A fitted model's guesses for known or invented materials (not first-principles results).

ML-r²SCAN run on hexagonal Hf3Si5 in P-62m finished: bare plasma frequency ωpl = 3.70 eV
ML-r²SCAN run on orthorhombic IrTe in Pnma finished: bare plasma frequency ωpl = 3.86 eV